Surrogate-model predictions

We ran ML-estimated HSE06 on silver replacing an aluminum atom paired with a hafnium atom occupying an aluminum site in alpha-Al2O3 (R-3c) (remark: shallow levels aren't counted) and found that its transition level for 0/-1 relative to the VBM is 1.75 eV.
When the N_O-Na_Ga complex in InGaZnO4 (P2/m) (an ordered alloy) is calculated with surrogate HSE06 (remark: shallow levels aren't counted), the ε(+2/+1) above the valence band maximum is 1.79 eV.
When an extra, interstitial hydrogen atom beside tellurium in place of one carbon atom in diamond is calculated with surrogate HSE06, the pair binding energy for a Fermi level at the valence band's top is -1.48 eV.
We ran ML-estimated r2SCAN on Cr in interstitial configuration, q = 0 in LaAlO3 (rhombohedral) and found that its migration energy is 1.61 eV.
When a complex of a Na_Si substitution and a Cu atom at an interstitial site in α-quartz SiO2 is calculated with ML-HSE06, the binding energy (positive if they attract) (between neutral defects) is 7.68 eV.
When interstitial As in the +3 charge state in orthorhombic YF3 is calculated with ML-r2SCAN, the migration barrier is 1.73 eV.
We ran ML-HSE06 on a nearest-neighbor pair of Mg in place of one In atom and Fe at an In site in zinc-blende InP and found that its binding energy with pair and constituents neutral is 0.22 eV.
We ran ML-predicted r2SCAN on vacancy-mediated Li diffusion in Ge (Fd-3m) (diamond-cubic, on Ge's site, paired with a vacancy of Ge, charge +1) and found that its migration barrier is 0.91 eV.
We ran estimated HSE06 on substitutional P on the Ga site immediately neighbouring substitutional P on the N site in wurtzite GaN and found that its binding energy (positive if they attract) (Fermi level at mid-gap) is 0.46 eV.
We ran estimated HSE06 on the first-neighbour pair formed by Ga substituting for N and the Fe_Si substitutional defect in Si2N2O (Cmc21) (remark: shallow levels aren't counted) and found that its transition level above valence band (-1/-2) is 4.77 eV.
We ran surrogate HSE06 on an empty Si lattice site as a nearest neighbour of interstitial Na in 3C-SiC and found that its neutral-state association energy is 2.71 eV.
We ran estimated HSE06 on the Zn_Cu-Mn_i pair in cuprite Cu2O and found that its binding energy (positive if they attract) (Zn_Cu(0) + Mn_i(0) → Zn_Cu–Mn_i(0)) is 0.91 eV.
We ran ML-estimated HSE06 on the Ca-on-Ge substitution and substitutional Ti on the Ge site on neighbouring sites in rutile GeO2 and found that its energy lowering upon pairing, Ca_Ge(+2) + Ti_Ge(0) → Ca_Ge–Ti_Ge(+2) is 0.24 eV.
We ran estimated HSE06 on the 1NN complex of substitutional Cu on the Y site with the O_i defect in bixbyite Y2O3 and found that its binding energy (positive if they attract) (Cu_Y(+1) + O_i(+1) → Cu_Y–O_i(+2)) is 1.32 eV.
We ran ML-predicted HSE06 on the O interstitial paired with substitutional Sr on the Zr site at nearest-neighbour distance in monoclinic ZrO2 and found that its binding energy (attraction positive) for Sr_Zr(0) + O_i(+1) → Sr_Zr–O_i(+1) is 1.37 eV.
When the Ag_Hf-Be_Hf pair in monoclinic HfO2 (P21/c) is calculated with ML-estimated HSE06, the binding energy for Ag_Hf(0) + Be_Hf(+1) → Ag_Hf–Be_Hf(+1) is 1.28 eV.
When B on the La sublattice immediately neighbouring an extra H atom between lattice sites in hexagonal La2O3 is calculated with surrogate HSE06, the binding energy (positive if they attract) (between neutral defects) is 1.42 eV.
We ran ML-estimated HSE06 on Ag on Si's site next to interstitial C in silicon and found that its binding energy with the Fermi level at mid-gap is 1.44 eV.
When the K_Sn-Cl_i pair in alpha-SnO is calculated with ML-predicted HSE06, the binding energy associated with K_Sn(-1) + Cl_i(+1) → K_Sn–Cl_i(0) is 0.66 eV.
When the S-on-O substitution as a nearest neighbour of one S atom in place of a host O atom in c-In2O3 is calculated with surrogate HSE06 (remark: shallow levels aren't counted), the +4/+2 transition level relative to the CBM (downward) is 1.68 eV.
When Ca on Ga's site next to interstitial Ni in monoclinic Ga2O3 is calculated with ML-predicted HSE06, the binding energy (positive if they attract) (Ca_Ga(-1) + Ni_i(0) → Ca_Ga–Ni_i(-1)) is 0.31 eV.
When the Pt interstitial, q = +1 in cubic BN is calculated with ML-predicted r2SCAN, the migration energy is 1.46 eV.
When one Hf atom in place of a host Si atom and Y on the Si sublattice side by side in zinc-blende SiGe (F-43m) (an ordered alloy) is calculated with surrogate HSE06 (remark: shallow levels aren't counted), the thermodynamic charge transition level (0/-1) from the valence band is 0.24 eV.
When Ba migration by the interstitial mechanism in YOF (R-3m) (rhombohedral, charge +2) is calculated with ML-r2SCAN, the rate-limiting migration barrier is 2.09 eV.